Values estimated by a neural network for possibly hypothetical materials

crystal & symmetry & case & method & remark & result \\
\hline
Ca$_{2}$V$_{3}$Cd$_{2}$O$_{10}$ & Cmce & (021) slab, from the bulk band edges & ML-HSE06 & - & ionization potential 5.3 eV \\
ordered ZrW$_{0.25}$Mo$_{1.75}$O$_{8}$ & P1 & - & ML-r²SCAN & - & average linear thermal expansivity at T = 300 K 6 ppm/K \\
GaSb/Al0.8125Ga0.1875As0.875P0.125 on AlAs0.625Sb0.375(001) & - & - & ML-HSE06 with spin–orbit coupling & this method failed a lab check & conduction-band edge of the second layer above that of the first layer -0.3 eV \\
CaDyBiSe$_{4}$ & Pnma & - & ML-r2SCAN, quasi-harmonic to first order & - & r2SCAN-calculated average linear thermal expansivity at T = 300 K 13 ppm/K \\
Cu$_{2}$HgSiTe$_{2}$S$_{2}$ & C2 & Cu-site Ru (Ru$_{\mathrm{Cu}}$), growth conditions giving the lowest defect formation energy & ML-r2SCAN with HSE06 band edges & further charges may be stable & formation energy with the Fermi level at midgap 2.6 eV \\
C$_{14}$H$_{8}$As$_{2}$Ti$_{6}$O & C2/c & neutral missing H atom (v$_{\mathrm{H}}$), μ_H at the H-rich limit & ML-r2SCAN+rVV10 & - & formation energy 1.6 eV \\
RuMo$_{2}$ & I4/mmm & (103) slab & ML-r²SCAN & - & WF 4.7 eV \\
K$_{3}$ScTe$_{3}$ & C2/m & - & ML-r2SCAN+rVV10 & - & CBM effective mass 4 m_0 \\